# Estimates from a network trained on simulations for possibly hypothetical materials (not calculations)

Cu3Al(001) (Pmmn) grown on RbLaO2(0001) (R-3m), lattice match 3 was studied in ML-r2SCAN+rVV10 (remark: this method failed a lab check), where its separation work equals 0.38 J m⁻².
Within ML-r2SCAN+rVV10, YH2(110) (Fm-3m) grown on SiGe(110) (F-43m) (remark: this method failed a lab check) is found to have a separation work of 2.12 J m⁻².
NbB(111) (Cmcm) grown on Cu2O(110) (Pn-3m) was studied in ML-r2SCAN+rVV10 (remark: this method failed a lab check), where its separation work equals 3.07 J m⁻².
I-42m V3S(100) on R-3m Bi2Te3(0001) was studied in ML-r2SCAN+rVV10 (remark: this method failed a lab check), where its separation work equals 1.60 J m⁻².
ScB12(110) (Fm-3m) grown on InGaAs2(100) (P-4m2) [zincblende (110)] was studied in ML-r2SCAN+rVV10 (remark: this method failed a lab check), where its separation work equals 1.83 J m⁻².
Within ML-r2SCAN+rVV10, MoB2(10-14) (R-3m) grown on GaGeTe(0001) (R-3m) (remark: this method failed a lab check) is found to have a separation work of 0.56 J m⁻².
Within ML-r2SCAN+rVV10, P21/c Pt5Se4(001) on Fm-3m PbF2(110), fit 4 (remark: this method failed a lab check) is found to have a separation work of 0.42 J m⁻².
Fm-3m Pd(111) on Cmc21 Gd3GaO6(110) was studied in ML-r2SCAN+rVV10 (remark: this method failed a lab check), where its separation work equals 1.33 J m⁻².
Within ML-r2SCAN+rVV10, YMg(110) (Pm-3m) grown on Nb4O5(101) (P42/nmc) (remark: this method failed a lab check) is found to have a separation work of 2.59 J m⁻².
F-43m GaP(111)B on Pnma SrV2O6(100) was studied in ML-r2SCAN+rVV10 (remark: this method failed a lab check), where its separation work equals 0.58 J m⁻².
LiRhO2(0001) (R-3m) grown on Cu2HgSiS4(010) (Pmn21) was studied in ML-r2SCAN+rVV10 (remark: this method failed a lab check), where its separation work equals 0.45 J m⁻².
HfO2(100) (Pca21) grown on ZrTe(10-10) (P-6m2) was studied in ML-r2SCAN+rVV10 (remark: this method failed a lab check), where its separation work equals 0.53 J m⁻².
Within ML-r2SCAN+rVV10, BaPdS2(110) (Cmcm) grown on MoTe2(0001) (P63/mmc) (remark: this method failed a lab check) is found to have a separation work of 0.35 J m⁻².
Within ML-r2SCAN+rVV10, TaSe3(001) (P21/m) grown on Sc2Se3(001) (Fddd) (remark: this method failed a lab check) is found to have a separation work of 0.38 J m⁻².
Within ML-r2SCAN+rVV10, TaNi3(001) (Pmmn) grown on Pt3Si(10-1) (C2/m) (remark: this method failed a lab check) is found to have a separation work of 4.15 J m⁻².
Within ML-r2SCAN+rVV10, Tc(0001) (P63/mmc) grown on NbGa3(001) (I4/mmm) (remark: this method failed a lab check) is found to have a separation work of 4.50 J m⁻².
Within ML-r2SCAN+rVV10, NaF(100) (Fm-3m) grown on Sr3P2O8(0001) (R-3m) (remark: this method failed a lab check) is found to have a separation work of 0.46 J m⁻².
Within ML-r2SCAN+rVV10, TiB2(10-12) (P6/mmm) grown on Ba3SiO5(112) (I4/mcm) (remark: this method failed a lab check) is found to have a separation work of 1.54 J m⁻².
Within ML-r2SCAN+rVV10, P63mc ZnO(11-20) on Pnma TlAgTe(001) (remark: this method failed a lab check) is found to have a separation work of 0.77 J m⁻².
Within ML-r2SCAN+rVV10, ErAs(100) (Fm-3m) grown on PbClF(001) (P4/nmm) (remark: this method failed a lab check) is found to have a separation work of 0.69 J m⁻².
Within ML-r2SCAN+rVV10, NbN(100) (Fm-3m) grown on Co(0001) (P63/mmc), lattice match 3 (remark: this method failed a lab check) is found to have a separation work of 2.81 J m⁻².
Within ML-r2SCAN+rVV10, BP(110) (F-43m) grown on HgCdTe2(001) (P-4m2) [zincblende (100)] (remark: this method failed a lab check) is found to have a separation work of 0.47 J m⁻².
V2AlC(0001) (P63/mmc) grown on LaSn3(111) (Pm-3m) was studied in ML-r2SCAN+rVV10 (remark: this method failed a lab check), where its separation work equals 3.09 J m⁻².
HfSiS(001) (P4/nmm) grown on MgIn2S4(100) (Fd-3m) was studied in ML-r2SCAN+rVV10 (remark: this method failed a lab check), where its separation work equals 0.31 J m⁻².